Predictions of a model fitted to DFT for known or invented materials (not simulated directly)

[ML-r2SCAN meta-GGA] CaHfMgZrN₄ in P4/nmm: hole mass = 0.60 m₀